Values estimated by a neural network for possibly hypothetical materials (not first-principles results).

Compound & Space group & Functional & Speed of longitudinal sound waves [km s⁻¹] \\
\hline
Ti2CuCoSb2 & P-4m2 & ML-r²SCAN & 5.5 \\
Na4BaI6 & Pnma & ML-r2SCAN+rVV10 & 2.7 \\